None of the values below was calculated or measured; each is a machine-learned estimate of what the named method would yield. Some random noise has been added.

The segregation energy per dopant atom for an interstitial Fe atom at the interface of SiGe(001) with an overlayer of NiSi (remark: an idealized interface), according to ML-predicted r2SCAN, is -2.2 eV.
Turning to a vacancy–Co defect pair ($\mathrm{V_{Al}}$–$\mathrm{Co_{Al}}$) in alpha-Al$_2$O$_3$, the ML-predicted HSE06 binding energy (> 0 is attractive) for neutral defects amounts to 1.10 eV.
Based on ML-predicted HSE06, the binding energy (positive if they attract) (between neutral defects) for an Al–Pt defect pair (AlGe–PtGe) in α-quartz GeO₂ (P3₁21, trigonal) is estimated at about 2.03 eV.
For the segregation energy (negative when the best interface site is more stable than a site inside the semiconductor) of the Ti/SiGe(110) heterointerface hosting an extra Zr atom between lattice sites (remark: an idealized interface), ML-predicted r2SCAN yields about -2.5 eV.
